Within ML-r²SCAN, NbVNi18Sb4 [P4mm] is found to have an ε_2^inter(1.25 eV) of 49.0.
Be4NiP4Pd2 [P4mm] was studied in ML-r²SCAN, where its ε_2^inter(1.25 eV) equals 15.7.
Ni2AsSe [P-6m2, no. 187] was studied in ML-r²SCAN, where its ε_2^inter(1.25 eV) equals 29.4.
Y4ZrGa2Co2 [P-1, no. 2] was studied in ML-r²SCAN, where its ε_2^inter(1.25 eV) equals 28.1.
Within ML-r²SCAN, Ti2SnB2 [Cmmm, no. 65] is found to have an ε_2^inter(1.25 eV) of 26.0.
Within ML-r²SCAN, Y4Hf12ZrTi7 [P-62m] is found to have an ε_2^inter(1.25 eV) of 33.0.
DyPdSb2 [P4/nmm, no. 129] was studied in ML-r²SCAN, where its ε_2^inter(1.25 eV) equals 21.9.
S3Nb2Mo3 [Immm, no. 71] was studied in ML-r²SCAN, where its ε_2^inter(1.25 eV) equals 23.9.
EuTa2Si2Ni3Au2 [P4mm, no. 99] was studied in ML-r²SCAN, where its ε_2^inter(1.25 eV) equals 26.4.
CdGeAg3 [P2_1/c, no. 14] was studied in ML-r²SCAN, where its ε_2^inter(1.25 eV) equals 42.8.
TaZrCrIr [F-43m, no. 216] was studied in ML-r²SCAN, where its ε_2^inter(1.25 eV) equals 38.0.
Within ML-r²SCAN, Y5BiSe4 [C2/m] is found to have an ε_2^inter(1.25 eV) of 4.96.
Within ML-r²SCAN, Zr5OsIr2 [Amm2, no. 38] is found to have an ε_2^inter(1.25 eV) of 34.9.
SrAg2Mg [Cmcm, no. 63] was studied in ML-r²SCAN, where its ε_2^inter(1.25 eV) equals 22.7.
Within ML-r²SCAN, MgRe2Ni9 [P4/mmm, no. 123] is found to have an ε_2^inter(1.25 eV) of 53.8.
MgIr2Cu3 [P6/mmm] was studied in ML-r²SCAN, where its ε_2^inter(1.25 eV) equals 28.9.
Within ML-r²SCAN, HfRhAuFe [I-4m2, no. 119] is found to have an ε_2^inter(1.25 eV) of 25.0.
Within ML-r²SCAN, Ni2IrGe4 [R-3m] is found to have an ε_2^inter(1.25 eV) of 21.4.
Hf4AsN2 [Cmcm, no. 63] was studied in ML-r²SCAN, where its ε_2^inter(1.25 eV) equals 32.0.
NaMg2HfZr2 [P-6m2, no. 187] was studied in ML-r²SCAN, where its ε_2^inter(1.25 eV) equals 32.2.
Within ML-r²SCAN, Ca2Ru2Zn [Cmce, no. 64] is found to have an ε_2^inter(1.25 eV) of 17.9.
Within ML-r²SCAN, Ru2CoSi [P4/mmm] is found to have an ε_2^inter(1.25 eV) of 32.2.
Within ML-r²SCAN+rVV10, Ba28CuSn2Bi24 [Pmmn, no. 59] is found to have an ε_2^inter(1.25 eV) of 6.6.
Within ML-r²SCAN, YPd2Au3 [Imm2, no. 44] is found to have an ε_2^inter(1.25 eV) of 36.3.